Surrogate-model predictions

{"compound": "P3121 GeO2(10-11) on F-43m InAs(110)", "method": "ML-estimated r2SCAN+rVV10", "work of separation [J/m²]": 0.92}
{"compound": "tetragonal Pd4S(110) on top of tetragonal YSi2(001)", "method": "ML-estimated r2SCAN+rVV10", "work of separation [J/m²]": 4.18}